Surrogate-model predictions for known or invented materials

ML-r2SCAN run on Ti2Ga3HC2 (space group R-3m, No. 166) finished: bulk modulus B0 = 132 GPa
ML-HSE06 run on Pb2HgO2Br2 (space group C2/m, No. 12) finished: estimated band gap = 3.0 eV